1. ordered Sc0.75Al0.25N(11-1) slab in Cm, monoclinic: ML-r2SCAN surface energy σ 1.60 J m⁻²